Neural-network predictions (not first-principles results):

ML-r2SCAN shifted to the HSE06 gap run on RbPbSbF8 (I-4) finished: Abbe value = 51.1
ML-DFT-r2SCAN run on CaLaIr₂Zn₂ (P-3m1) finished: solar-weighted absorptance of an optically thick sample = 41.7 %
ML-DFT-r2SCAN run on ordered La₂MgSe₀.₂₅S₀.₇₅ (R3m) finished: ε2 at 1.5 eV excluding the intraband (Drude) term = 17.2
ML-DFT-r2SCAN run on BaCeCuS₄ (P2₁/m) finished: perceptual lightness L* = 60.6
ML-r2SCAN+U and HSE06 run on Sc₅V₂O₁₂ (C2) finished: electronic polarisability = 28.6 Å³ per formula unit
ML-r2SCAN shifted to the HSE06 gap run on strontium pyrotantalate (P2₁) finished: static refractive index n(0) = 2.00
ML-DFT-r2SCAN run on Gd₁₆Ir₄Fe₄O (F-43m) finished: net magnetization = 0.696 T
ML-r2SCAN shifted to the HSE06 gap run on Y₃O₄I (P4/mmm) finished: birefringence (λ = 589 nm) = 0.064
ML-DFT-HSE06 run on Dy2Sn3O9 (P63/mmc) (remark: 4f levels left out) finished: estimated Eg^SOC = 3.85 eV
ML-r2SCAN+rVV10 and r2SCAN run on KGeSe₃ (Cc) finished: strongest infrared line wavenumber = 251 1/cm
ML-DFT-r2SCAN run on Ga₂PtSb (P2₁/m) finished: cell volume per atom = 19.8 Å3/atom
ML-DFT-r2SCAN run on Ca₆In₅Al (Cmmm) finished: bare conduction-electron plasma energy Ep = 5.94 eV
ML-DFT-r2SCAN run on Sr₂NiAl₃ (Fmmm) finished: DOS at EF = 0.641 per eV per atom
ML-r2SCAN+rVV10 run on KRb₂Te₃P₂ (R-3m) finished: conduction-band effective mass along c = 0.97 m0
ML-r2SCAN+rVV10 run on Sn₂SrP₂ (P4₂/m) finished: longitudinal sound velocity = 3.95 km/s
ML-DFT-r2SCAN run on YCu₄Ag (F-43m) finished: visible light transmittance of a 10 nm film = 22.9 %
ML-DFT-r2SCAN run on MgHf₃Pt₂ (Pmc2₁) finished: ρλ along the most favorable axis = 17.2 ×10⁻¹⁶ Ω m²
ML-DFT-r2SCAN run on La₅Sc₃ (Cmmm) finished: ε2 at 1.25 eV excluding the intraband (Drude) term = 39.4
ML-DFT-r2SCAN run on LaGaMg₅ (P4/nmm) finished: 400–700 nm absorption cross section per volume of a sphere in water in the small-particle limit = 15.3 μm²/μm³
ML-DFT-r2SCAN run on V₆CoZn (Pm-3) finished: DOS spin polarization at EF = 1 %
ML-DFT-r2SCAN run on HfRh₂Pt (P4/mmm) finished: second-order elastic constant C66 = 160.1 GPa
ML-DFT-HSE06 run on SrAl4S7 (C2/c), (001) surface, from the bulk band edges finished: conduction band minimum below the vacuum level = 2.53 eV
ML-r2SCAN+rVV10 run on Cs₃PdP₂ (C2/c) finished: cohesive energy Ec including the spin-orbit interaction = 2.86 eV/atom
ML-DFT-r2SCAN run on VGe5 (C2/m) finished: second-order elastic constant C13 = 40 GPa